Estimates, from a fitted model

For each compound: ML-estimated band gap [electronvolts]; ML-estimated room-temperature thermal conductivity [W/(m K)]; ML-estimated Debye temperature θ_D [K]; ML-estimated volume per atom V₀ [Å³ per atom]
BaNa2GeO4 is 4.87, 2.27, 364, 15.10
Gd0.1H1.6O0.7Y0.9 is 3.07, 2.61, 449, 11.39
CeBr2CuAsO10 is 2.52, 1.79, 284, 15.29
Sr3Ho2(PS4)4 is 3.14, 1.01, 263, 23.5
Cs2AgBi0.19Sb0.81Br6 is 2.14, 0.359, 139, 35.8
Ca6MgTe3P2O9 is 3.17, 1.76, 350, 17.61
AlAs0.31Sb0.69 is 1.64, 20.9, 320, 26.8
KAuCl3.2F0.8 is 2.43, 0.73, 136, 26.0